{"compound": "Si1−xGex (x = 0.21875)/AlxGa1−xAs (x = 0.4375) heterojunction, coherently strained to (001)-oriented Zn0.25Cd0.75S", "method": "ML-HSE06+SOC", "remark": "this method failed a lab check", "electron barrier from Si0.78125Ge0.21875 into Al0.4375Ga0.5625As [eV]": 0.69}
{"compound": "InN/InxGa1−xN (x = 0.1875) heterojunction, coherently strained to (0001)-oriented GaN", "method": "ML-HSE06+SOC", "remark": "this method failed a lab check", "electron barrier from InN into In0.1875Ga0.8125N [eV]": 0.86}
{"compound": "Cd0.1875Mg0.8125S0.6875Te0.3125/MgSe heterojunction, coherently strained to (001)-oriented GaAs", "method": "ML-HSE06+SOC", "remark": "this method failed a lab check", "electron barrier from Cd0.1875Mg0.8125S0.6875Te0.3125 into MgSe [eV]": 0.16}
{"compound": "Si1−xGex (x = 0.875)/Sn heterojunction, coherently strained to (001)-oriented Si", "method": "ML-HSE06+SOC", "remark": "this method failed a lab check", "electron barrier from Si0.125Ge0.875 into Sn [eV]": -0.16}
{"compound": "AlAs1−xSbx (x = 0.25)/Zn0.125Cd0.25Mg0.625S heterojunction, coherently strained to (001)-oriented Al0.5625Ga0.4375P", "method": "ML-HSE06+SOC", "remark": "this method failed a lab check", "electron barrier from AlAs0.75Sb0.25 into Zn0.125Cd0.25Mg0.625S [eV]": 0.19}
{"compound": "InxGa1−xAs (x = 0.4375)/InxGa1−xAs (x = 0.875) heterojunction, coherently strained to (001)-oriented GaSb", "method": "ML-HSE06+SOC", "remark": "this method failed a lab check", "electron barrier from In0.4375Ga0.5625As into In0.875Ga0.125As [eV]": -0.08}
{"compound": "In0.1875Ga0.8125As0.5625P0.4375/CdS heterojunction, coherently strained to (001)-oriented InP", "method": "ML-HSE06+SOC", "remark": "this method failed a lab check", "electron barrier from In0.1875Ga0.8125As0.5625P0.4375 into CdS [eV]": -0.25}
{"compound": "In0.5Ga0.5P/ZnS on GaAs(001)", "method": "ML-HSE06+SOC", "remark": "this method failed a lab check", "electron barrier from In0.5Ga0.5P into ZnS [eV]": 0.05}
{"compound": "AlxGa1−xAs (x = 0.625)/ZnxCd1−xSe (x = 0.9375) heterojunction, coherently strained to (001)-oriented Si", "method": "ML-HSE06+SOC", "remark": "this method failed a lab check", "electron barrier from Al0.625Ga0.375As into Zn0.9375Cd0.0625Se [eV]": -0.17}
{"compound": "AlxGa1−xSb (x = 0.1875)/Al0.875Ga0.125As0.8125P0.1875 heterojunction, coherently strained to (001)-oriented In0.625Ga0.375As", "method": "ML-HSE06+SOC", "remark": "this method failed a lab check", "electron barrier from Al0.1875Ga0.8125Sb into Al0.875Ga0.125As0.8125P0.1875 [eV]": -0.43}
{"compound": "ZnS1−xTex (x = 0.4375)/In0.5Al0.5As0.75P0.25 heterojunction, coherently strained to (001)-oriented In0.625Al0.375As", "method": "ML-HSE06+SOC", "remark": "this method failed a lab check", "electron barrier from ZnS0.5625Te0.4375 into In0.5Al0.5As0.75P0.25 [eV]": -0.21}
{"compound": "InAs1−xPx (x = 0.125)/InAs1−xPx (x = 0.5) heterojunction, coherently strained to (110)-oriented InP", "method": "ML-HSE06+SOC", "remark": "this method failed a lab check", "electron barrier from InAs0.875P0.125 into InAs0.5P0.5 [eV]": 0.15}
{"compound": "InxGa1−xP (x = 0.4375)/GaAs1−xSbx (x = 0.3125) heterojunction, coherently strained to (001)-oriented ZnSe", "method": "ML-HSE06+SOC", "remark": "this method failed a lab check", "electron barrier from In0.4375Ga0.5625P into GaAs0.6875Sb0.3125 [eV]": -0.12}
{"compound": "ZnxCd1−xSe (x = 0.5)/Cd0.6875Mg0.3125S0.75Te0.25 heterojunction, coherently strained to (001)-oriented GaAs", "method": "ML-HSE06+SOC", "remark": "this method failed a lab check", "electron barrier from Zn0.5Cd0.5Se into Cd0.6875Mg0.3125S0.75Te0.25 [eV]": 0.10}
{"compound": "GaAs1−xSbx (x = 0.6875)/InP heterojunction, coherently strained to (001)-oriented InP0.875Sb0.125", "method": "ML-HSE06+SOC", "remark": "this method failed a lab check", "electron barrier from GaAs0.3125Sb0.6875 into InP [eV]": -0.18}
{"compound": "Si0.75Ge0.25/Ge0.96875Sn0.03125 on Si0.5Ge0.5(001)", "method": "ML-HSE06+SOC", "remark": "this method failed a lab check", "electron barrier from Si0.75Ge0.25 into Ge0.96875Sn0.03125 [eV]": 0.44}
{"compound": "InxGa1−xN (x = 0.1875)/AlxGa1−xN (x = 0.1875) heterojunction, coherently strained to (0001)-oriented Al0.1875Ga0.8125N", "method": "ML-HSE06+SOC", "remark": "this method failed a lab check", "electron barrier from In0.1875Ga0.8125N into Al0.1875Ga0.8125N [eV]": 0.76}
{"compound": "GaSb/GaP1−xSbx (x = 0.875) heterojunction, coherently strained to (110)-oriented InP", "method": "ML-HSE06+SOC", "remark": "this method failed a lab check", "electron barrier from GaSb into GaP0.125Sb0.875 [eV]": 0.01}
{"compound": "InAs/AlAs1−xPx (x = 0.1875) heterojunction, coherently strained to (110)-oriented AlAs", "method": "ML-HSE06+SOC", "remark": "this method failed a lab check", "electron barrier from InAs into AlAs0.8125P0.1875 [eV]": 0.68}
{"compound": "HgxCd1−xTe (x = 0.6875)/InSb heterojunction, coherently strained to (110)-oriented CdTe", "method": "ML-HSE06+SOC", "remark": "this method failed a lab check", "electron barrier from Hg0.6875Cd0.3125Te into InSb [eV]": 0.28}
{"compound": "InxGa1−xAs (x = 0.75)/ZnTe heterojunction, coherently strained to (001)-oriented InP", "method": "ML-HSE06+SOC", "remark": "this method failed a lab check", "electron barrier from In0.75Ga0.25As into ZnTe [eV]": 1.50}
{"compound": "In0.3125Ga0.6875As0.5Sb0.5/InxGa1−xSb (x = 0.25) heterojunction, coherently strained to (001)-oriented InP", "method": "ML-HSE06+SOC", "remark": "this method failed a lab check", "electron barrier from In0.3125Ga0.6875As0.5Sb0.5 into In0.25Ga0.75Sb [eV]": 0.37}
{"compound": "In0.5Al0.1875Ga0.3125As/In0.4375Al0.5Ga0.0625As0.75P0.25 heterojunction, coherently strained to (001)-oriented InP", "method": "ML-HSE06+SOC", "remark": "this method failed a lab check", "electron barrier from In0.5Al0.1875Ga0.3125As into In0.4375Al0.5Ga0.0625As0.75P0.25 [eV]": 0.44}
{"compound": "AlxGa1−xAs (x = 0.0625)/Al0.375Ga0.625As0.75Sb0.25 heterojunction, coherently strained to (110)-oriented In0.375Al0.625As", "method": "ML-HSE06+SOC", "remark": "this method failed a lab check", "electron barrier from Al0.0625Ga0.9375As into Al0.375Ga0.625As0.75Sb0.25 [eV]": 0.46}
{"compound": "In0.125Al0.875As0.375Sb0.625/InxAl1−xP (x = 0.0625) heterojunction, coherently strained to (001)-oriented GaSb", "method": "ML-HSE06+SOC", "remark": "this method failed a lab check", "electron barrier from In0.125Al0.875As0.375Sb0.625 into In0.0625Al0.9375P [eV]": -0.72}
{"compound": "In0.25Ga0.75N/In0.0625Al0.5625Ga0.375N on GaN(0001)", "method": "ML-HSE06+SOC", "remark": "this method failed a lab check", "electron barrier from In0.25Ga0.75N into In0.0625Al0.5625Ga0.375N [eV]": 1.14}
{"compound": "Si0.6875Ge0.25Sn0.0625/InxGa1−xP (x = 0.375) heterojunction, coherently strained to (110)-oriented GaAs", "method": "ML-HSE06+SOC", "remark": "this method failed a lab check", "electron barrier from Si0.6875Ge0.25Sn0.0625 into In0.375Ga0.625P [eV]": 0.40}
{"compound": "In0.5Al0.5As0.4375Sb0.5625/In0.6875Ga0.3125As0.875Sb0.125 heterojunction, coherently strained to (001)-oriented GaSb", "method": "ML-HSE06+SOC", "remark": "this method failed a lab check", "electron barrier from In0.5Al0.5As0.4375Sb0.5625 into In0.6875Ga0.3125As0.875Sb0.125 [eV]": -0.89}
{"compound": "AlxGa1−xP (x = 0.6875)/Si1−xGex (x = 0.71875) heterojunction, coherently strained to (001)-oriented GaP", "method": "ML-HSE06+SOC", "remark": "this method failed a lab check", "electron barrier from Al0.6875Ga0.3125P into Si0.28125Ge0.71875 [eV]": 0.12}
{"compound": "In0.1875Al0.0625Ga0.75As/In0.5Al0.375Ga0.125P on GaAs(001)", "method": "ML-HSE06+SOC", "remark": "this method failed a lab check", "electron barrier from In0.1875Al0.0625Ga0.75As into In0.5Al0.375Ga0.125P [eV]": 0.34}
{"compound": "InxGa1−xP (x = 0.25)/InxAl1−xAs (x = 0.125) heterojunction, coherently strained to (110)-oriented In0.25Al0.75As", "method": "ML-HSE06+SOC", "remark": "this method failed a lab check", "electron barrier from In0.25Ga0.75P into In0.125Al0.875As [eV]": 0.29}
{"compound": "Al0.875Ga0.125As0.1875Sb0.8125/AlAs1−xSbx (x = 0.1875) heterojunction, coherently strained to (001)-oriented InP", "method": "ML-HSE06+SOC", "remark": "this method failed a lab check", "electron barrier from Al0.875Ga0.125As0.1875Sb0.8125 into AlAs0.8125Sb0.1875 [eV]": -0.27}